{"formula": "Ba2Sr2P2O", "sg": "I4/mmm", "xc": "ML-r2SCAN+rVV10", "phonon band center [cm-1]": 151}
{"formula": "SrHgO2", "sg": "R-3m", "xc": "ML-r2SCAN shifted to the HSE06 gap", "constringence": 24.1}
{"formula": "CaCu2HfO4", "sg": "Pnnm", "case": "F_O defect", "xc": "ML-HSE06 hybrid DFT", "remark": "further charges may be stable", "donor ionization energy (+1/0) [eV]": 1.04}
{"formula": "WTc4PdIr2", "sg": "Amm2", "xc": "ML-r2SCAN meta-GGA", "energetic preference for ferromagnetism over the lowest-lying alternative ordering [meV per magnetic atom]": -2}